Properties predicted by machine learning (not calculations).

We ran ML-DFT (r2SCAN) on neutral V_O in β-SrGe(PO4)2 (at the O-rich extreme) and found that its defect formation energy is 4.30 eV.
We ran ML-r2SCAN+rVV10 on neutral V_Sc in Sc3PTe2 [R-3m, no. 166] (at the Sc-rich extreme) and found that its defect formation energy is 2.29 eV.
When neutral V_Pa in Ca2CePaP4 [P2/m, no. 10] (at the Pa-rich extreme) is calculated with ML-DFT (r2SCAN), the defect formation energy is 5.74 eV.
We ran ML-DFT (r2SCAN) on neutral V_Ce in Ce3Tl [R-3m, no. 166] (at the Ce-rich extreme) and found that its defect formation energy is 1.23 eV.
When neutral V_As in SrCaCuAs2 [Cmc21, no. 36] (at the As-rich extreme) is calculated with ML-r2SCAN+rVV10, the defect formation energy is 1.35 eV.
We ran ML-DFT (r2SCAN) on neutral V_Sc in Sc2Au2Al [C2/c, no. 15] (at the Sc-rich extreme) and found that its defect formation energy is 2.46 eV.
When neutral V_S in CuScSnS3 [Cmc21, no. 36] (at the S-rich extreme) is calculated with ML-r2SCAN+rVV10, the defect formation energy is 2.86 eV.
We ran ML-r2SCAN+rVV10 on neutral V_S in ordered BiTe0.5S2.5 [Pbam, no. 55] (at the S-rich extreme) and found that its defect formation energy is 0.67 eV.
We ran ML-DFT (r2SCAN) on neutral V_Si in Ca2Si [Pnma, no. 62] (at the Si-rich extreme) and found that its defect formation energy is 2.56 eV.
When neutral V_Zn in SrZnSn2S6 [P42/mnm, no. 136] (at the Zn-rich extreme) is calculated with ML-DFT (r2SCAN), the defect formation energy is 3.61 eV.
We ran ML-DFT (r2SCAN) on neutral V_Ti in BaTi2O6 [C222, no. 21] (at the Ti-rich extreme) and found that its defect formation energy is 12.82 eV.
When neutral V_O in Sr5Zr3O11 [C2/m, no. 12] (at the O-rich extreme) is calculated with ML-hybrid DFT (HSE06), the defect formation energy is 6.52 eV.